# Estimates from a network trained on simulations for real and hypothetical materials

ML-r²SCAN run on AuRh₂Al₁₂Sc₄ (#123) finished: spectral width of the hyperbolic regime = 0.000 eV
ML-r²SCAN run on (001) MgSi₂O₅ surface (#63) finished: predicted forbidden gap width at the crystal surface = 4.94 eV
ML-r2SCAN+U run on LiLaO2 (R-3m) finished: vibrational free energy F_vib at T = 298 K = 21 meV/atom
ML-r²SCAN run on Ba8MgAgAu2 (P2/m) finished: density of states at the Fermi energy = 0.98 per eV per atom
ML-HSE run on Sr₃Si₂Sn₂O₁₀ (#160) finished: RI = 1.85
ML-r²SCAN run on Mg8PdZn2 (C2/m) finished: Im ε_inter at ħω = 1 eV = 41.7
ML-r2SCAN+rVV10 with HSE06 band edges run on cubic K₂Te(110) deposited on trigonal MgCl₂(0001) finished: Ec(film) - Ec(substrate) = 0.33 eV
ML-r²SCAN run on Sn₅Ag₃P₆ (#217), at 300 K finished: 4ph percentage of the scattering rate of heat-carrying modes = 21.9